These calculated values have been blurred a little, so none is exact

According to approximate HSE06, a complex of the Sc_Hf substitutional defect and one Y atom in place of a host Zr atom at nearest-neighbour separation in HfZrO4 (space group Pc) (an ordered alloy) has a transition level above valence band (0/-2) of 1.41 eV.
At the approximate HSE06 level, Mg on Ga's site next to a vacancy of N in wurtzite GaN (space group P63mc) shows a transition level above valence band (+2/0) of 0.67 eV.
At the approximate HSE06 level, the O vacancy in the first coordination shell of Al occupying one Zr site in baddeleyite (ZrO2) shows a E(+1/0) − E_VBM of 4.52 eV.
According to approximate HSE06, Li on Be's site next to a vacancy of O in wurtzite BeO (space group P63mc) (remark: Li_Be–v_O(-3) is lower with its parts further apart) has a thermodynamic -1/-3 level above the valence band of 9.42 eV.
At the approximate HSE06 level, one Bi atom in place of a host Si atom immediately neighbouring one Sb atom in place of a host Si atom in diamond cubic Si (space group Fd-3m) shows a E(+2/+1) − E_VBM of 1.02 eV.
According to approximate HSE06, Si on In's site next to a vacancy of P in zinc-blende InP (space group F-43m) (remark: at or just beyond a band edge in HSE06) has a 0/-1 charge-state transition energy above the VBM of 1.74 eV.
At the approximate HSE06 level, substitutional Ga on the Ge site next to substitutional Ga on the Ge site in rutile GeO2 (space group P42/mnm) shows a ε(0/-1) above the valence band maximum of -0.37 eV.
At the approximate HSE06 level, the As_Si-P_Si pair in α-quartz SiO2 (remark: the host may rearrange around As_Si–P_Si(0)) shows a ε(+2/0) − E_V of 2.81 eV.
According to approximate HSE06, a fluorine interstitial beside hafnium replacing an indium atom in crystalline InGaZnO4, with Ga and Zn ordered in rows (remark: the host may rearrange around Hf_In–F_i(+1); Hf_In–F_i can rearrange into a lower defect) has a transition level above valence band (+1/0) of 1.28 eV.
According to approximate HSE06, the 1NN complex of a single Zn atom replacing Sn with substitutional Ga on the Sn site in rutile SnO2 (space group P42/mnm) (remark: the host may rearrange around Ga_Sn–Zn_Sn(-1)) has a (-1/-2) level measured from the valence band maximum of 1.64 eV.
At the approximate HSE06 level, the Hf vacancy beside F on the O site in m-HfO2 (remark: the host may rearrange around F_O–v_Hf(+1); the host may rearrange around F_O–v_Hf(0)) shows a ε(+1/0) above the valence band maximum of 1.25 eV.
At the approximate HSE06 level, Li in place of one Al atom next to a V_N vacancy in wurtzite AlN shows a +2/+1 level relative to the VBM of 0.53 eV.